C8H10CdCl2Br4 [#7] by ML-r²SCAN+rVV10 → hole effective mass 5.7 m_e
Ba3SrZrSb2S9 [#9] by ML-r²SCAN+rVV10 → me* 1.06 m_e
Ni3Sn [#221], single Ni ↔ Sn site swap, charge: 0 by ML-r²SCAN → ΔE for site exchange of a nearby atom pair 2.02 eV
Co–Ta glass (69 at.% Co and 31 at.% Ta) by ML-r²SCAN (remark: a learned potential made the glass; the modulus is about 15% above a fully relaxed glass's) → modulus of elasticity in tension 171 GPa
La4Bi8IBr3O16 [#13] by ML-r²SCAN → ε_inf 5.15
LiAlSi3C4 [#31], (120) slab by ML-r²SCAN → ionisation energy 4.29 eV
amorphous Al-Si-O-N (cation ratio Al:Si = 58:42, N/(N+O) = 0.2) by ML-r²SCAN with HSE06's shift (remark: a learned potential made the glass; this method failed a lab check) → predicted optical band gap (Tauc) 5.51 eV
Mg [Fm-3m], dilute Os solute by ML-r²SCAN → impurity solution energy relative to its pure element 0.57 eV
Fm-3m SrF2(110) on R-3m CuAlO2(01-12) by ML-r²SCAN+rVV10 with HSE06 band edges → valence band offset Ev(film) − Ev(substrate) -4.57 eV
La2IrRh [#166] by ML-r²SCAN+rVV10 → plasma energy ħω_p 2.88 eV
ScHfF7 [P21/c], at 300 K by ML-r²SCAN → isotope-pure lattice thermal conductivity (LTC) 2.22 W/(m·K)
TmMg2Sc9 [#123], single Mg ↔ Tm site swap, charge: 0 by ML-r²SCAN → ΔE for site exchange of a nearby atom pair 0.03 eV